# Surrogate-model predictions for materials that may not exist (not simulated directly)

* Ba3LaNi4 (space group P21/m): ML-r²SCAN modulus of elasticity in shear 8.9 GPa
* O11SrTa4 (space group P6322): ML-r²SCAN clamped-ion permittivity ε∞ computed with the r2SCAN functional 4.76
* CrCu2Ga3Ti6 (010) (space group P21/c): ML-r²SCAN vacuum work function 4.37 eV
* Im-3m Na(110) on I-42d CuBSe2(110): ML-r2SCAN+rVV10 with HSE06 band edges (remark: this method failed a lab check) electron injection barrier 1.04 eV
* Ba2Ga6O11 (space group Pnnm), N(O) center, at the chemical potential limit most favorable to the defect: ML-r2SCAN with HSE06 band edges (remark: further charges may be stable) energy of defect formation with the Fermi level at the gap centre 2.17 eV
* KCuHF6 (space group P1): ML-r²SCAN hole effective mass 15.2 m0
* a-Si0.85Ta0.15O1.125N0.633: ML-r²SCAN (remark: a learned potential made the glass) predicted energy gap including band tails 2.38 eV
* W5Si3/diamond(111) contact: ML-r2SCAN with HSE06 band edges (remark: this method failed a lab check) electron injection barrier 4.36 eV
* CaNiInSi2 (space group I-4m2): ML-r²SCAN plasma energy ħω_p 4.20 eV
* AgSn2AlS4 (space group I-42m), (001) surface: ML-r²SCAN ionization energy 5.04 eV
* cubic PrCd(100) deposited on cubic NiO(100): ML-r2SCAN+rVV10 (remark: this method failed a lab check) work per unit area to separate the interface into two free surfaces 2.52 J/m2
* cubic NiSi2(111) on top of hexagonal LaBr3(10-10): ML-r2SCAN+rVV10 with HSE06 band edges (remark: this method failed a lab check) electron injection barrier 1.33 eV
* cubic MgO(100) deposited on tetragonal Cu2ZnGeSe4(001): ML-r2SCAN+rVV10 (remark: this method failed a lab check) work per unit area to separate the interface into two free surfaces 0.58 J/m2
* BeFe2Te3 (001) (space group P-1): ML-r²SCAN surface energy γ 0.08 J/m2
* Cd(0001) deposited on ilmenite-type ZnTiO3(0001): ML-r2SCAN+rVV10 with HSE06 band edges electron injection barrier 1.71 eV
* amorphous 39.9Al2O3·60.1SiO2: ML-r²SCAN (remark: a learned potential made the glass) form. energy -3.01 eV/atom